Read every value below as a machine-learned estimate of what the stated method would give, not as a calculation or measurement. Some random noise has been added.

In the case of a tantalum–gold defect pair (Ta(i)–Au(Ga)) in beta-gallium oxide, the binding energy of the complex (positive = bound) for neutral pair from neutral constituents from surrogate hybrid DFT (HSE06) is 5.21 eV.
Surrogate r2SCAN+rVV10 | the TiAl(101)/ZrO2-terminated BaZrO3(001) (cubic perovskite structure) junction incorporating F at a dose of 1.3e15 cm^-2 (remark: this method failed a lab check: a work of adhesion's change between two substrates) | interfacial work of separation (both surfaces relaxed, impurity retained by the one that binds it more strongly) | 0.9 J m⁻²
With surrogate hybrid DFT (HSE06), the binding energy (positive if they attract) (between neutral defects) for an interstitial Au atom neighboring N on the O site in rutile TiO2 (P4_2/mnm, #136) is about 1.27 eV.
Our surrogate hybrid DFT (HSE06) estimate of the binding energy Eb (neutral pair from neutral constituents, isolated defects minus complex) for a pair made of a F-on-Ge substitution and a W interstitial defect in zinc-blende SiGe (an ordered alloy) is 2.7 eV.
With exchange and correlation described by surrogate r2SCAN+rVV10, the relaxed adhesion energy (work per area to split the interface, minimized over which surface keeps the impurity) for the interface between Au(111) and YOF(0001) (rhombohedral oxyfluoride structure) containing 12.1 Cl atoms per square nanometre (remark: this method failed a lab check: a work of adhesion's change between two substrates) is 0.6 J m⁻².
Estimated incremental binding energy (separate cluster and interstitial minus the combined complex, all neutral) for the dopant-decorated vacancy Te3V in diamond cubic Si (Fd-3m) after capturing one Zn atom in an interstitial position (surrogate hybrid DFT (HSE06)): 2.46 eV.
For a nearest-neighbor Sᵢ–Te_Ge pair in diamond-cubic germanium, surrogate hybrid DFT (HSE06) gives the Eb (positive if bound) for neutral pair from neutral constituents as about 0.6 eV.
The value we adopt for the surrogate hybrid DFT (HSE06) binding energy (positive if they attract) (between neutral defects) of Au on Hf's site next to interstitial Cu in monoclinic HfO2 (P21/c) is 4.5 eV.
Question: For the Ge_Si substitutional defect at the buried interface of Zn-covered Si(100) (remark: an idealized interface), what is the interface segregation energy (referenced to the dopant inside the semiconductor, negative if the best interface site attracts it) in surrogate DFT (r2SCAN)? Answer: about 0.1 eV.
Surrogate hybrid DFT (HSE06) | an As substitutional on Ge next to Ta at an interstitial site (As_Ge–Ta_i) in zinc-blende Si0.5Ge0.5 (F-43m, ordered mixed crystal) | Eb (neutral pair from neutral constituents, energy released on pairing) | 0.4 eV
The surrogate r2SCAN+rVV10 value of the separation energy per unit area (after relaxation, impurity kept on the side that minimizes the energy) for the Pt(111)/Ga-terminated Ti2GaC(0001) (211 MAX structure) interface after the addition of a sheet density of 3.5e14 Si atoms per cm² (remark: this method has passed no lab check, and failed one on pairs that react) is 3.4 J m⁻².
With exchange and correlation described by surrogate DFT (r2SCAN), the work of separation after relaxation for Ir(001) deposited over 5.8 atoms of S per square nanometre on Na2O(111) (antifluorite structure) (remark: not checked against measurements) is about 0.4 J m⁻².
At the surrogate r2SCAN+rVV10 level, the work of separation (relaxed, with the impurity staying on whichever surface gives the lower energy) for the Ag(001)/RuB2(110) (ruthenium diboride structure) interface with C at a coverage of 1/3 ML (remark: this method has passed no lab check, and failed one on pairs that react) is 1.7 J m⁻².
Using surrogate DFT (r2SCAN), we find that the segregation energy (dopant energy at the best interface site minus that inside the semiconductor) for the TiCu2Al/Si(110) interface with the Au_i defect (remark: an idealized interface) is -3.5 eV.
If surrogate hybrid DFT (HSE06) is used for S on Ge's site next to interstitial Hf in zinc-blende SiGe (F-43m, an ordered alloy), the resulting Eb (> 0 is attractive) for neutral defects is 1.8 eV.
In this work, the interfacial segregation energy (energy at the preferred interface site, taking the semiconductor interior as zero) for substitutional Te in the interfacial region of V3Ge/Si(111) (remark: an idealized interface) at the surrogate DFT (r2SCAN) level is -1.64 eV.
